Rough figures, taken from calculations and perturbed at random

approximate HSE06 run on alpha-quartz SiO2 [P3221], Hf on Si's site next to S on O's site finished: charge-state transition level (+/0) under the CBM = 5.74 eV
approximate HSE06 run on wurtzite beryllium monoxide [P6_3mc], pair made of a F atom occupying an O lattice site and a B atom occupying a Be lattice site (remark: B_Be–F_O can rearrange into a lower defect) finished: charge-state transition level (2+/+) under the CBM = 4.09 eV
approximate HSE06 run on monoclinic hafnium(IV) oxide, pair made of a Si atom occupying a Hf lattice site and an Al atom occupying a Hf lattice site finished: charge-state transition level (0/-) under the CBM = 4.5 eV
approximate HSE06 run on rhombohedral perovskite lanthanum aluminium oxide, pair made of the H interstitial and an Al vacancy defect (remark: at or just beyond a band edge in HSE06) finished: charge-state transition level (2-/4-) under the CBM = -0.2 eV
approximate HSE06 run on beta-Ga2O3 [C2/m], C on O's site next to N on O's site finished: charge-state transition level (+/-) under the CBM = 1.79 eV
approximate HSE06 run on hexagonal lanthanum sesquioxide [P-3m1], pair made of a Zr atom occupying a La lattice site and a Sr atom occupying a La lattice site (remark: the host may rearrange around Sr_La–Zr_La(+1)) finished: charge-state transition level (+/0) under the CBM = 4.54 eV
approximate HSE06 run on zircon (ZrSiO4), pair made of an O vacancy defect and an O vacancy defect finished: charge-state transition level (0/2-) under the CBM = 0.08 eV